These calculated values have been blurred a little, so none is exact

- wurtzite AlN, complex of B replacing an Al atom and Hf in place of one Al atom: approximate HSE06 +1/0 level relative to the VBM 4.77 eV
- MgO (Fm-3m), diffusing Li interstitials with charge +1, rock-salt: approximate r2SCAN diffusion barrier (in all three dimensions) 0.97 eV
- hexagonal La2O3, C_int in the -2 charge state: approximate r2SCAN kinetic barrier to long-range diffusion (within the (0 0 1) plane) 1.98 eV
- 4H-SiC, vacancy on the C site next to a V_C vacancy: approximate HSE06 binding energy in the neutral charge state 1.56 eV
- wurtzite GaN (P63mc), Ca on Ga's site next to Mn on Ga's site: approximate HSE06 energy released by the reaction Ca_Ga(0) + Mn_Ga(+1) → Ca_Ga–Mn_Ga(+1) 1.06 eV
- bulk hexagonal BN, Al_B-B_N complex: approximate HSE06 (remark: some electrons of Al_B(-2) may be the host's own) pair binding energy for a Fermi level at the conduction band's bottom 0.22 eV
- α-Al2O3, substitutional lanthanum on the aluminum sublattice beside fluorine replacing an oxygen atom: approximate HSE06 (remark: the host may rearrange around F_O–La_Al(+3)) +3/+2 level relative to the VBM -0.02 eV
- HfZrO4 (Pc), complex of Si at a site normally held by Hf and substitutional W on the Hf site at nearest-neighbour separation, an ordered alloy: approximate HSE06 transition level above valence band (+2/+1) 2.91 eV
- zinc-blende GaP (F-43m), phosphorus vacancy beside cadmium in place of one gallium atom: approximate HSE06 (remark: v_P can rearrange into a lower defect) binding energy for Cd_Ga(-1) + v_P(-1) → Cd_Ga–v_P(-2) 0.42 eV
- 2H-MoS2 (P63/mmc), complex of Re replacing a Mo atom and the Mo vacancy: approximate HSE06 (remark: the donor level of Re_Mo is probably too deep) binding energy (positive if they attract) (between neutral defects) 1.66 eV
- TiO2 (P42/mnm), Sc on the Ti site paired with a Ti vacancy, q = -5, rutile: approximate r2SCAN (remark: The guest and the vacancy have formal charges of one sign, so they may repel, and be kept together only by the definition) diffusion barrier (in all three dimensions) 1.67 eV
- zinc-blende GaSb, 1NN complex of one Ga atom in place of a host Sb atom with a vacant Sb site: approximate HSE06 (remark: Ga_Sb–v_Sb can rearrange into a lower defect; v_Sb can rearrange into a lower defect) binding energy (positive if they attract) (Ga_Sb(-2) + v_Sb(+1) → Ga_Sb–v_Sb(-1)) 0.23 eV